# Learned estimates of DFT results (not simulated directly)

ZnGa2Te3S (space group P1); ML-DFT (r2SCAN); widest phonon gap: 53 cm-1
GaBa2GeP (space group P21/m); ML-DFT (r2SCAN); widest phonon gap: 104 cm-1
In4Hf5 (space group Pm-3m); ML-DFT (r2SCAN); widest phonon gap: 3 cm-1
Ca6BiYB6O18 (space group R-3); ML-DFT (r2SCAN); widest phonon gap: 250 cm-1
RbAcS2 (space group R-3m); ML-r2SCAN+rVV10; widest phonon gap: 20 cm-1
CdNa2H2F8 (space group C2/m); ML-r2SCAN+U; widest phonon gap: 1809 cm-1
Cs2Ni3Se4 (space group P63/mmc); ML-r2SCAN+rVV10; widest phonon gap: 24 cm-1
AlTlO3 (space group P63/mmc); ML-DFT (r2SCAN); widest phonon gap: 0 cm-1